# Neural-network predictions for real and hypothetical materials (not first-principles results)

We ran ML-r²SCAN+rVV10 on the (0001) surface of TiRbTe2 (space group P63/mmc) and found that its workfunction is 1.78 eV.

When the (01-12) surface of In3Te (space group R-3m) is calculated with ML-DFT (PBEsol), the E_surf is 0.37 J/m².

When an oxygen vacancy defect in rhombohedral zinc orthotellurate (space group #148) is calculated with ML-DD-RSH-CAM (remark: further charges may be stable), the ε(+/0) − Ev is 3.41 eV.

We ran ML-r2SCAN meta-GGA on hexagonal NdAgIn (space group #187) and found that its bulk modulus B is 66 GPa.

When interstitial H in YCuTe2 (space group P3m1) (in the growth that favours it most) is calculated with ML-r²SCAN+rVV10 with HSE06 band edges (remark: further charges may be stable), the E_form (EF at midgap) is 1.39 eV.

When cubic Mn23C6 (space group #225) is calculated with ML-r2SCAN meta-GGA, the G is 101 GPa.

We ran ML-r²SCAN+rVV10 on Re(0001) on NaF(001) (rock salt structure) (remark: this method failed a lab check) and found that its work of separation (WoS) is 0.40 J/m².

We ran ML-r2SCAN meta-GGA on Sr3Si2Ga6O16 (space group P-1) (at 300 K) and found that its κ_lat without phonon-isotope scattering is 1.43 W/(m·K).

When an arsenic-on-selenium substitution in tetragonal MgSe4 (space group #109) is calculated with ML-HSE06 hybrid DFT (remark: further charges may be stable), the ε(0/−) − Ev is 0.78 eV.

We ran ML-r2SCAN meta-GGA on a cubic LuBaSnTaO6(110) slab (space group #216) and found that its ionisation energy is 5.04 eV.

We ran ML-r²SCAN+rVV10 on a-Ga–Ge–Se (37 at.% Ga, 16 at.% Ge and 47 at.% Se) (remark: a learned potential made the glass) and found that its Young's modulus E is 47.8 GPa.

We ran ML-r2SCAN meta-GGA on a-TeGeAlBiOx (Te:Ge:Al:Bi = 39:24:20:17) (remark: a learned potential made the glass) and found that its zero-frequency dielectric constant is 14.3.

When cubic SrF2(110) on tetragonal PtS(112) is calculated with ML-r²SCAN+rVV10 (remark: this method failed a lab check), the work of interfacial separation is 0.71 J/m².

When monoclinic Ca3MgZn3 (space group #12) is calculated with ML-r2SCAN meta-GGA, the formation energy from the elements is -0.21 eV/atom.

We ran ML-r²SCAN with HSE06 band edges on an oxygen vacancy defect in monoclinic YMnFeO4 (space group #14) (remark: further charges may be stable) and found that its ε(0/−) − Ev is 2.08 eV.

We ran ML-r2SCAN meta-GGA on a Pt3Sc electrode on a-HfSiO4 (remark: a learned potential made the glass) and found that its unrelaxed W_sep is 1.54 J/m².